The ML-estimated band gap of SrNd2O4 is 4.87 eV (room temperature).